ML estimates for known or invented materials (not calculations)

The (11-22) face of Mn<sub>5</sub>Pb<sub>3</sub> [P6<sub>3</sub>/mcm, hexagonal] was studied in ML-DFT (r2SCAN), where its work function φ equals 4.03 eV.